Rough figures, taken from calculations and perturbed at random.

Evaluating the metastable transition level below conduction band (0/-1) for the V(B)–C(N) complex in h-BN (remark: C_N–v_B(0) can rearrange into a lower defect; C_N–v_B can rearrange into a lower defect) with approximate HSE06 gives about 3.11 eV.
Checked the approximate HSE06 metastable transition level below conduction band (0/-1) for the Sc(Zr)–Ga(Zr) complex in monoclinic ZrO2 (No. 14) (remark: the host may rearrange around Ga_Zr–Sc_Zr(0)) and got about 3.28 eV.
The metastable transition level below conduction band (-1/-2) for the Y(Hf)–Sr(Hf) complex in m-HfO2 (remark: the host may rearrange around Sr_Hf–Y_Hf(-1)), according to approximate HSE06, is about 3.95 eV.
For vanadium incorporated on the silicon sublattice paired with fluorine incorporated on the carbon sublattice in 4H-SiC, the approximate HSE06 metastable transition level below conduction band (+2/+1) is 1.31 eV.
Applied to the Si(La)–Hf(La) complex in hexagonal La2O3 (remark: the host may rearrange around Hf_La–Si_La(0)), approximate HSE06 gives the metastable transition level below conduction band (+1/0) as 1.73 eV.
For a system consisting of the N(O)–Ga(Zr) complex in monoclinic ZrO2, the approximate HSE06 metastable transition level below conduction band (+2/+1) is 2.97 eV.
Going by approximate HSE06, the metastable transition level below conduction band (+5/+4) for C on O's site in monoclinic HfO2 (P21/c) should be 4.6 eV.
Our approximate HSE06 estimate of the metastable transition level below conduction band (+1/0) for the H(i)–F(O) complex in MgO is about 3.52 eV.
With exchange and correlation described by approximate HSE06, the metastable transition level below conduction band (-1/-2) for C(O) in ordered Hf0.5Zr0.5O2 (No. 7, ordered alloy structure) is about 2.7 eV.
System: the S(O)–Cl(O) complex in β-Ga2O3 (No. 12); functional: approximate HSE06; metastable transition level below conduction band (+2/+1): about 2.87 eV.
Based on approximate HSE06, the metastable transition level below conduction band (+6/+5) for the V(O)–N(O) complex in m-ZrO2 (remark: N_O–v_O(+6) may not be converged) is estimated at about 4.23 eV.
The approximate HSE06 metastable transition level below conduction band (-1/-2) for Ag on Zn's site next to interstitial H in zinc-blende ZnS (F-43m) is 1.2 eV.
Modelling the Si(B)–C(N) complex in h-BN with approximate HSE06, one finds that the metastable transition level below conduction band (0/-1) is 0.9 eV.
